Estimated by a model fitted to DFT

Compound; Method; Remark; Work of separation [J/m²]
Pm-3m TmIn3(110) on Fm-3m Co2FeSi(110); ML-predicted r2SCAN+rVV10; -; 2.62
MgSiAs2(110) [I-42d] with a CaMg2N2(10-11) [P-3m1] overlayer; ML-predicted r2SCAN+rVV10; -; 0.7
Ni2Ge(100) [Pnma] with a TmTl(110) [Pm-3m] overlayer; ML-predicted r2SCAN+rVV10; -; 2.81
Pd(111) [Fm-3m] with a SrMg(111) [Pm-3m] overlayer; ML-predicted r2SCAN+rVV10; -; 3.38
Ba(110)/NaTaO3(120); ML-predicted r2SCAN+rVV10; this method failed a lab check: a work of adhesion's change between two substrates; 1.08
Pmmn Cu3Al(100) on Fm-3m VH2(111); ML-predicted r2SCAN+rVV10; -; 2.21
CuZn(110) on HfO2(001) (tetragonal zirconia structure); ML-predicted r2SCAN+rVV10; this method failed a lab check: a work of adhesion's change between two substrates; 0.88
Sm2O2S(01-11) [P-3m1] with a PtGe(001) [Pnma] overlayer; ML-predicted r2SCAN+rVV10; this method failed a lab check: work of separation; 0.9
Zn(0001) on WSi-ended W5Si3(110) (W5Si3 structure); ML-predicted r2SCAN+rVV10; this method has passed no lab check, and failed one on pairs that react; 3.1
LaPt2(100) [Fd-3m] with a Ru(10-10) [P6_3/mmc] overlayer; ML-predicted r2SCAN+rVV10; -; 3.76
Y3Ge4(001) [Cmcm] with a MgB2(10-11) [P6/mmm] overlayer; ML-predicted r2SCAN+rVV10; -; 1.8
Fm-3m Co(110) on I-42d CuGaTe2(110); ML-predicted r2SCAN+rVV10; this method failed a lab check: work of separation; 2.23
Zr(0001)/NaF(110); ML-predicted r2SCAN+rVV10; this method failed a lab check: a work of adhesion's change between two substrates; 1.01
P63/mmc Ti(10-10) on I4/mmm NbGa3(101); ML-predicted r2SCAN+rVV10; -; 4.3
YIr2(100) [Fd-3m] with a CoPt(100) [P4/mmm] overlayer; ML-predicted r2SCAN+rVV10; -; 4.23
RbCl(110) [Fm-3m] with a ZrW2(110) [Fd-3m] overlayer; ML-predicted r2SCAN+rVV10; this method failed a lab check: work of separation; 0.75
Ti5Si3(10-10) [P6_3/mcm] with a NdMg2(110) [Fd-3m] overlayer; ML-predicted r2SCAN+rVV10; -; 2.65
Ti2N(210) [P4_2/mnm] with a Zr(10-10) [P6_3/mmc] overlayer; ML-predicted r2SCAN+rVV10; -; 4.02
NbP(103) [I4_1md] with an In(110) [I4/mmm] overlayer; ML-predicted r2SCAN+rVV10; -; 1.52
CuBr(110) [F-43m] with a NiSi2(110) [Fm-3m] overlayer; ML-predicted r2SCAN+rVV10; this method failed a lab check: work of separation; 1.16
NiF2(101) [P4_2/mnm] with a Sr3P2O8(0001) [R-3m] overlayer; ML-predicted r2SCAN+rVV10; -; 0.64
TiRe(100) [Pm-3m] with a TaRu(101) [P4/mmm] overlayer; ML-predicted r2SCAN+rVV10; -; 5.9
Pd4S(110) [P-42_1c] with an IrGe(001) [Pnma] overlayer; ML-predicted r2SCAN+rVV10; -; 3.2
LaRh2(100) [Fd-3m] with an YPt2(100) [Fd-3m] overlayer; ML-predicted r2SCAN+rVV10; -; 4.34